Estimates from a network trained on simulations for materials that may not exist.

- Sc$_8$BiPb$_7$S$_{24}$ [Cc, No. 9]: ML-r²SCAN shear modulus 21.8 GPa